Estimated by a model fitted to DFT

{"compound": "theta-Al2O3", "space_group": "No. 12", "system": "Hf-S pair (Hf_{Al}–S_{O})", "method": "ML-predicted HSE06 hybrid DFT", "binding energy (positive if they attract) (Fermi level at the conduction band's bottom) [eV]": 0.63}
{"compound": "polar orthorhombic HfO2", "space_group": "No. 29", "system": "interstitial W (W_{i}) diffusion, net charge +4", "method": "ML-estimated HSE06 hybrid DFT", "migration barrier [eV]": 2.67}
{"compound": "3C-SiC", "space_group": "F-43m", "system": "Cl on C's site next to interstitial H", "method": "surrogate HSE06 hybrid DFT", "binding energy (positive if they attract) (Cl_C(+1) + H_i(-1) → Cl_C–H_i(0)) [eV]": 1.48}